Rough figures, taken from calculations and perturbed at random

compound & space group & system & method & remark & result \\
\hline
β-Ga2O3 & C2/m & Li on Ga's site next to Li on Ga's site & approximate HSE06 & - & complex binding energy (energy cost of separating the pair) for neutral defects 2.19 eV \\
monoclinic ZrO2 & P21/c & Cl on O's site next to interstitial H & approximate HSE06 & - & complex binding energy (energy cost of separating the pair) for neutral defects 2.7 eV \\
α-quartz SiO₂ & P3₂21, #154 & Hf_Si-S_O associate & approximate HSE06 & some electrons of Hf_Si–S_O(-2) may be the host's own; the host may rearrange around Hf_Si–S_O(-2) & complex binding energy (energy cost of separating the pair) for Hf_Si⁻ + S_O⁰ + e⁻ → (Hf_Si-S_O)²⁻ 1.36 eV \\
hexagonal GaN & - & Al_Ga-As_N associate & approximate HSE06 & - & complex binding energy (energy cost of separating the pair) for Fermi energy at the valence band edge -0.41 eV \\
HfSiO₄ & I4₁/amd, #141 & P_Si-Si_Hf associate & approximate HSE06 & - & complex binding energy (energy cost of separating the pair) for Fermi energy at mid-gap 0.68 eV \\
ferroelectric orthorhombic HfO₂ & - & Ti_Hf-Oᵢ associate & approximate HSE06 & - & complex binding energy (energy cost of separating the pair) for Ti_Hf⁻ + Oᵢ²⁻ → (Ti_Hf-Oᵢ)³⁻ -0.39 eV \\
CuAu-I ordered In₀.₅Ga₀.₅As & - & Si_In-V_As associate, ordered alloy & approximate HSE06 & - & complex binding energy (energy cost of separating the pair) for Si_In⁺ + V_As⁺ → (Si_In-V_As)²⁺ -0.18 eV \\
diamond cubic Si & Fd-3m & C on Si's site next to N on Si's site & approximate HSE06 & - & complex binding energy (energy cost of separating the pair) for neutral defects 0.68 eV \\